Surrogate-model predictions

Au(111) grown on YGe3(010); ML-predicted r2SCAN+rVV10; W_sep 2.7 J/m2
Zr5Te6(11-20) grown on ZnSnAs2(110); ML-predicted r2SCAN+rVV10 (remark: this method failed a lab check: work of separation); W_sep 1.2 J/m2
Rh(100) grown on cubic CdS(100); ML-predicted r2SCAN+rVV10 (remark: this method failed a lab check: work of separation); W_sep 2.8 J/m2
HfIr3(111) grown on BaAg5(0001); ML-predicted r2SCAN+rVV10; W_sep 2.9 J/m2
Mo(110) grown on Cu3Au(100); ML-predicted r2SCAN+rVV10; W_sep 4.5 J/m2
InP(111)B grown on cubic GeTe(111); ML-predicted r2SCAN+rVV10; W_sep 1.1 J/m2
Pd7Se2(100) grown on ZnO(10-10); ML-predicted r2SCAN+rVV10 (remark: this method failed a lab check: work of separation); W_sep 1.4 J/m2
Fe3Si(110) grown on MoN(10-11); ML-predicted r2SCAN+rVV10; W_sep 3.6 J/m2
ZrRu(100) grown on Cu(111); ML-predicted r2SCAN+rVV10; W_sep 3.5 J/m2
hexagonal YSi2(10-10) grown on CdBr2(0001) [4H polytype]; ML-predicted r2SCAN+rVV10 (remark: this method failed a lab check: work of separation); W_sep 0.2 J/m2
NbAu2(10-10) grown on ZrRu(111); ML-predicted r2SCAN+rVV10; W_sep 4.5 J/m2
Ti2AlN(0001) grown on MgSiAs2(100); ML-predicted r2SCAN+rVV10 (remark: this method failed a lab check: work of separation); W_sep 3.3 J/m2
Fm-3m Ir2P(111) on P63/mmc Ti(0001); ML-predicted r2SCAN+rVV10; W_sep 5.3 J/m2
ThNiSn(110) grown on K2Se(110); ML-predicted r2SCAN+rVV10; W_sep 0.9 J/m2
P3121 BaZnO2(01-12) on Pm-3m BaSnO3(110); ML-predicted r2SCAN+rVV10; W_sep 2.1 J/m2
Mg(10-10) grown on NdGaO3(110); ML-predicted r2SCAN+rVV10 (remark: this method failed a lab check: work of separation); W_sep 1.5 J/m2
Mg(0001) grown on ZrH2(101); ML-predicted r2SCAN+rVV10; W_sep 1.6 J/m2
P63/mmc Ta3AlC2(0001) on P-43m Cu3TaS4(110); ML-predicted r2SCAN+rVV10 (remark: this method failed a lab check: work of separation); W_sep 2 J/m2
ScNiSb(110) grown on Cs2TeCl6(110); ML-predicted r2SCAN+rVV10; W_sep 1.5 J/m2
Sn(110) grown on CaZn2As2(0001); ML-predicted r2SCAN+rVV10 (remark: this method failed a lab check: work of separation); W_sep 0.7 J/m2
AgGaS2(110) grown on SmSI(0001); ML-predicted r2SCAN+rVV10; W_sep 0.2 J/m2
trigonal La2O3(01-11) grown on CaMg2As2(0001); ML-predicted r2SCAN+rVV10; W_sep 1.1 J/m2
V3B4(001) grown on Dy(0001); ML-predicted r2SCAN+rVV10; W_sep 3.6 J/m2
Pd3Te2(010) grown on WN(10-10); ML-predicted r2SCAN+rVV10; W_sep 1.2 J/m2